Approximate values from a learned model for known or invented materials (not calculations).

| compound | symmetry | system | functional | remark | result |
|---|---|---|---|---|---|
| BaAg2Te2 | Pnma | - | ML-r2SCAN+D4 | - | bulk elastic modulus 42 GPa |
| AlGa3N4(010) [wurtzite (11-20)] deposited on NbTe4(110) | - | - | ML-r2SCAN+rVV10 | this method failed a lab check | work of separation 0.5 J/m2 |
| LaPt2Rh2Sb | I4/mmm, no. 139 | (102)-oriented surface | ML-r²SCAN | - | work function 4.1 eV |
| KIrAs | P4/nmm | (101) surface | ML-r²SCAN | - | work function 3.1 eV |
| SrBiO2Br | Cmcm, no. 63 | Zn_Bi center, optimal growth conditions for forming the defect | ML-r2SCAN with HSE06 band edges | further charges may be stable | formation energy ΔEf with the Fermi level at the center of the bandgap 0.7 eV |
| amorphous SiO2/HfO2 with a mixed-oxide dipole layer (50% In, 50% Ca, 3.6×10¹⁴ cations/cm²) | - | - | ML-r²SCAN | a learned potential made the glass; this method failed a lab check; the HfO2 is largely crystalline | ΔVt -0.58 V |
| AgCoS2 | P63/mmc | (0001) surface, from the bulk band edges | ML-r2SCAN+rVV10 | - | ionization potential 4.2 eV |
| Pr4SnTe3 | I4/mmm, no. 139 | - | ML-HSE | 4f levels left out | predicted band gap 0.0 eV |
| MgIn3Ga | R3m, no. 160 | - | ML-r²SCAN | - | plasma frequency ωp 7.8 eV |
| Ba2ZnZrSe5 | Cmc21 | - | ML-r²SCAN | - | bulk elastic modulus 39 GPa |
| Nb2P4Se3 | P-3m1, no. 164 | - | ML-r2SCAN+D4 | - | bulk elastic modulus 41 GPa |
| TiOsAl6 | Cmmm | - | ML-HSE | - | predicted band gap 0.0 eV |
| Ti5Cu10Si2Mo2 | R-3, no. 148 | - | ML-r²SCAN | - | resistivity ρ at 300 K 89 uOhm cm |
| Y2InN3 | C2/c, no. 15 | - | ML-r2SCANh | - | static εr 40 |
| junction between GaP and GaAs (substrate: Al0.3125Ga0.6875P(001)) | - | - | ML-HSE06+SOC | this method failed a lab check | valence band offset (GaP relative to GaAs) -0.7 eV |
| KLa(SO4)2·H2O | P3_221, no. 154 | - | ML-r²SCAN | - | mh* 14 m_e |